Surrogate-model predictions for materials that may not exist.

Calculations on La at infinite dilution in vanadium (V) (Pm-3n) with ML-r2SCAN meta-GGA yield an enthalpy of dissolution of the solute from its elemental form of 3.5 eV.

Calculations on amorphous As15Te65S20 with ML-r²SCAN+D3 (remark: a learned potential made the glass) yield a formation energy of 0.1 eV/atom.